Surrogate-model predictions

Hf3Al3C5(0001) with a V3B2(201) overlayer | ML-estimated r2SCAN+rVV10 | interfacial work of separation: 3.33 J m-2
Dy(10-10) with a Mg(0001) overlayer | ML-estimated r2SCAN+rVV10 | interfacial work of separation: 1.54 J m-2
I41/amd Mo2N(101) on Fm-3m RbI(110) | ML-estimated r2SCAN+rVV10 (remark: this method failed a lab check: work of separation) | interfacial work of separation: 0.48 J m-2
LaCd(100) with a NdCd(110) overlayer | ML-estimated r2SCAN+rVV10 | interfacial work of separation: 1.82 J m-2
K2PtCl4(201) with a NbRu(110) overlayer | ML-estimated r2SCAN+rVV10 (remark: this method failed a lab check: work of separation) | interfacial work of separation: 1.11 J m-2
Cu2WS4(001) with a LuIr2(100) overlayer | ML-estimated r2SCAN+rVV10 (remark: this method failed a lab check: work of separation) | interfacial work of separation: 1.86 J m-2
Mg(0001) on HfC(110) (rock salt structure) | ML-estimated r2SCAN+rVV10 (remark: this method has passed no lab check, and failed one on pairs that react) | interfacial work of separation: 2.99 J m-2
TiC(100) with a Ni2In3(01-11) overlayer | ML-estimated r2SCAN+rVV10 | interfacial work of separation: 2.37 J m-2
P42/nmc ZrO2(100) on Cmcm NaAlF4(010) | ML-estimated r2SCAN+rVV10 | interfacial work of separation: 1.31 J m-2
P6/mmm YSi2(10-10) on R-3 CaSnO3(10-14) | ML-estimated r2SCAN+rVV10 (remark: this method failed a lab check: work of separation) | interfacial work of separation: 1.37 J m-2
SnF3(100) with a TiAlN2(001) [rock salt (100)] overlayer | ML-estimated r2SCAN+rVV10 (remark: this method failed a lab check: work of separation) | interfacial work of separation: 1.87 J m-2
MnAl(001) with a TaSi2(10-10) overlayer | ML-estimated r2SCAN+rVV10 | interfacial work of separation: 3.75 J m-2